Values estimated by a neural network for possibly hypothetical materials (not calculations).

## cubic ordered Mg0.125Cd0.875Te (F-43m, cubic)
ML-r2SCAN and r2SCAN+rVV10 results
ε_inf: 7.1